Estimates for ideal, clean interfaces

surrogate r2SCAN+rVV10 run on Fd-3m LaNi2(100) on I4/mmm Y2BiO2(101) finished: work of separation = 2.05 J/m²
surrogate r2SCAN+rVV10 run on rhodium(110) on gadolinium scandate (001) (remark: this method failed a lab check: work of separation) finished: work of separation = 2.22 J/m²